Estimated by a model fitted to DFT

| crystal | theory | work of separation [J/m²] |
|---|---|---|
| Fe (100)/NiB (010) interface | estimated r2SCAN+rVV10 | 4.87 |